A fitted model's guesses for possibly hypothetical materials (not calculations):

Compound  Symmetry  Theory  Remark  Result
non-crystalline Si₁₄As₁₇Te₂₂Se₄₇ (at.%)  -  ML-HSE06  a learned potential made the glass  estimated E_g excluding tail states 2.0 eV
non-crystalline C₄₇Si₄₆H₇ (2.234 g/cc)  -  ML-r²SCAN+rVV10  a learned potential made the glass  formation energy 0.3 eV atom⁻¹
RbHoO₂(101̄4)/Ti₂O₃(011̄2) interface  -  ML-r²SCAN+rVV10  this method failed a lab check  work of separation W_sep 1.3 J/m²
Al₃RbTe₄  P2/m  ML-r²SCAN+rVV10  -  G 11 GPa
a-Co₅₄Hf₂₇Ta₁₉ (at.%)  -  ML-r2SCAN  a learned potential made the glass  formation energy -0.1 eV atom⁻¹
GdO₆PbSrTa  P4₂/n  ML-r2SCAN  -  formation energy from the elements -3.0 eV atom⁻¹
BH₄Na  F4̄3m  ML-r2SCAN  -  estimated bandgap 6.7 eV
Co2Sn2Cl5F5  P-1  ML-r2SCAN  without LO-TO splitting  highest Γ-point phonon frequency 460 cm-1